Task: estimate the ML-HSE06 result for BaV(BF4)F6 in Pnma.
Answer: estimated least direct gap 4.87 eV

Q: What does ML-r2SCAN give for La₄Sc₂MoWN₁₀ in R3̄?
A: The estimated least direct gap is 1.22 eV.

Task: estimate the ML-HSE06 result for Sr2In2GeTeSe6 in P21.
Answer: estimated least direct gap 2.21 eV

Q: What does ML-HSE06 give for Cs₄Tb₄MoSe₇O₃₂ in Amm2 (remark: 4f levels left out)?
A: The estimated least direct gap is 4.63 eV.